Formula, Space group, Functional, Remark, Result
Li2BiSbS4, "Pmn2_1, #31", ML-r2SCAN meta-GGA, -, bulk modulus 28 GPa
Ta3ZrN2 (20-1), "C2/m, #12", ML-r2SCAN meta-GGA, -, E_surf 2.4 J m-2
"ZnxCd1−xTe (x = 0.8125)/Hg0.25Zn0.75S0.0625Se0.0625Te0.875, pseudomorphic on InP(110)", -, ML-HSE06+SOC, this method failed a lab check, conduction-band offset (Hg0.25Zn0.75S0.0625Se0.0625Te0.875 minus Zn0.8125Cd0.1875Te) -0.4 eV
Ti5Mn2W2C3N4, "P-42m, #111", ML-r2SCAN meta-GGA, -, predicted band gap 0.0 eV